Predictions of a model fitted to DFT for materials that may not exist

ML-r²SCAN+rVV10 predicts that the (110) face of potassium magnesium tin arsenide K$_{2}$Mg$_{7}$Sn$_{2}$As$_{8}$ (space group P-4m2) (from the bulk band edges) has a conduction band minimum below the vacuum level of 3.54 eV. ML-DFT-HSE06 gives a (101)-oriented CrMoO$_{4}$F surface (space group P4/nmm) (from the bulk band edges) a conduction band minimum below the vacuum level of 3.58 eV. ML-r²SCAN+rVV10 predicts that the (001) surface of Cs2CuBr2Cl2 (space group Cmce) (from the bulk band edges) has a conduction band minimum below the vacuum level of 5.09 eV. ML-DFT-r2SCAN predicts that the (20-1) surface of Mg3Si5O13 (space group C2/m) (from the bulk band edges) has a conduction band minimum below the vacuum level of 2.33 eV.